These notes report only estimates from a machine-learned model of what the named methods would give, not calculations or measurements. Some random noise has been added.

The predicted film-substrate work of separation (including relaxation, with the impurity remaining on the surface where it is more stable) for a film of Tl(0001) on NbB(111) with 1.38 ML of carbon at the interface (remark: not checked against measurements), using ML-r2SCAN meta-GGA, is about 0.4 J/m2.
With ML-r²SCAN+rVV10, the relaxed separation work (lower of the values for leaving the impurity on the film or on the substrate) for MgAl₂O₄(001) covered first with 7.7e14 hydrogen atoms per square centimetre and then with Ag(111) (remark: this method failed a lab check: a work of adhesion's change between two substrates) is 0.5 J/m2.
Modelling tellurium occupying one Ge site at the boundary between Ge(001) and a film of LaIr₂ (remark: an idealized interface) with ML-r2SCAN meta-GGA, one finds that the segregation energy per atom (most stable interface position minus a position inside the semiconductor) is about -3.1 eV.
Result for the Y_Ge–Ruᵢ pair in zinc blende SiGe (ordered alloy phase), ML-HSE06 hybrid DFT level, binding energy (positive if they attract) (between neutral defects): 2.51 eV.
For interstitial cobalt held at a dopant-vacancy complex of composition B3V in diamond cubic silicon, the ML-HSE06 hybrid DFT attachment energy (one extra neutral interstitial joining a neutral cluster, positive if bound) is 2.9 eV.
System: palladium at an interstitial site where Ru meets Ge(001) (remark: an idealized interface); functional: ML-r2SCAN meta-GGA; interfacial segregation energy: -1.8 eV.
The ML-r2SCAN meta-GGA value of the best-site segregation energy for an interstitial sulfur atom at the junction of Ni₃Sn₄ and Si(111) (remark: an idealized interface) is about -2.5 eV.
The ML-HSE06 hybrid DFT result for the defect binding energy (pair and separate parts all uncharged, positive means bound) of zinc occupying one Te site and the carbon-on-Mo substitution on neighbouring sites in ML MoTe₂ is about 1.9 eV.
Checked the ML-HSE06 hybrid DFT binding energy for neutral pair from neutral constituents (positive = bound) for the complex formed by a substitutional Cd impurity and a substitutional Fe impurity in diamond cubic Si and got about 0.5 eV.
The ML-r2SCAN meta-GGA data give the interfacial segregation energy (energy at the preferred interface site, taking the semiconductor interior as zero) for nitrogen substituting for Si at the interface between Ga (α-gallium) and Si(110) (remark: an idealized interface) as -2.4 eV.
Within ML-r2SCAN meta-GGA, the segregation energy per atom (most stable interface position minus a position inside the semiconductor) for a single zinc interstitial located at the Si(001)/VN boundary (remark: an idealized interface) comes to about -1.69 eV.
